{"compound": "orthorhombic TbTlSn3Pb3", "space_group": "Immm", "system": "Pb/Sn site exchange, charge: 0", "method": "ML-r²SCAN", "formation energy of a close antisite pair [eV]": -0.06}